A fitted model's guesses (not first-principles results):

## Fm-3m HfN(100)/Fm-3m LiF(100) interface
ML-r2SCAN+rVV10 with HSE06 band edges results
remark: this method failed a lab check
electron barrier: 3.9 eV

## Fe2Ba2CsN3 (space group C2/c)
ML-r2SCAN meta-GGA results
hole mass: 2.4 m_e

## Zr (zirconium) (space group P6_3/mmc), dilute Ag impurity
ML-r2SCAN meta-GGA results
heat of solution from its element: 0.3 eV

## single-layer WS2/Fe(110)
ML-r2SCAN+rVV10 with HSE06 band edges results
remark: this method failed a lab check
electron barrier: 0.8 eV

## Re2Mo3Ba3Cs2O20(1 0 2) surface (space group I-42d)
ML-r2SCAN meta-GGA results
surface energy: 0.3 J/m2

## Fe4BaO7 (space group C2/c), neutral oxygen-site vacancy, O-rich limit
ML-r2SCAN meta-GGA results
formation energy: 3.8 eV

## ZrGe on O-terminated diamond(111)
ML-r2SCAN with HSE06 band edges results
remark: this method failed a lab check
electron barrier: 3.7 eV

## InBi6P2Se3 (space group P4mm)
ML-r2SCAN meta-GGA results
formation energy: -0.1 eV/atom

## GaNb4B(0 1 0) surface (space group Cmcm)
an ML model of the study of adsorption in HSE06+D4 (starting from r2SCAN's structures) results
adsorption energy of OH by HSE06+D4: -2.0 eV

## Ta3La on amorphous ZrO2
ML-r2SCAN meta-GGA results
remark: a learned potential made the glass
unrelaxed work of separation: 2.9 J/m²

## Zn3Sc3N5 (space group P63/mmc), neutral N vacancy, N-rich
ML-r2SCAN meta-GGA results
formation energy: 0.6 eV

## TaTiRbO5 (space group Pnma), Ti–Ta antisite pair, charge: 0
ML-r2SCAN meta-GGA results
energy to exchange two nearby atoms: 0.8 eV

## film of ZrMg on HfO2
ML-r2SCAN meta-GGA results
remark: a learned potential made the glass; this method failed a lab check
effective work function: 3.3 eV

## ErGa3 on c-BN(110)
ML-r2SCAN meta-GGA results
interface energy: 3.0 J/m²

## lithiowodginite (Ta3LiO8), copper interstitial
ML-DD-RSH-CAM results
remark: further charges may be stable
transition level above valence band (0/-1): 5.7 eV

## NiZrGe (space group F-43m), (210) surface
ML-RPBE results
adsorption energy of C by RPBE: 1.7 eV

## Ag5Ni5Sb2(11-20) surface (space group R3m)
ML-RPBE results
adsorption energy of N by RPBE: 0.5 eV

## CaSnO3/SrTiO3 heterojunction on Sr0.5Ca0.5HfO3(001)
an ML model of a dielectric-dependent hybrid+SOC results
remark: this method failed a lab check
hole barrier from the first layer into the second: -1.1 eV

## W-terminated tungsten carbide-type WC(0001) with an Os(0001) overlayer
ML-r2SCAN+rVV10 results
remark: this method failed a lab check
work of separation: 6.2 J/m²

## Mo3B4(1 0 0) surface (space group Immm)
ML-r2SCAN meta-GGA results
work function: 4.4 eV

## Sn8Au2Pt (space group C2/m), Au–Sn antisite pair, charge: 0
ML-r2SCAN meta-GGA results
energy to exchange two nearby atoms: 0.5 eV

## AlAs0.5625Sb0.4375/Cd0.0625Mg0.9375Se on Ge(110)
ML-HSE06+SOC results
remark: this method failed a lab check
hole barrier from the first layer into the second: 2.1 eV

## amorphous Si61Ge12As18Te9
ML-r2SCAN+rVV10 results
remark: a learned potential made the glass
density: 3.9 g/cm³

## a-Si0.97Al0.03O1.254N0.488
ML-r2SCAN meta-GGA results
remark: a learned potential made the glass
formation energy: -2.3 eV/atom